Estimates for ideal, clean interfaces

| formula | theory | work of interfacial separation [J/m²] |
|---|---|---|
| TiB2(0001) [P6/mmm] with a TaB(001) [Cmcm] overlayer | surrogate r²SCAN+rVV10 | 5.14 |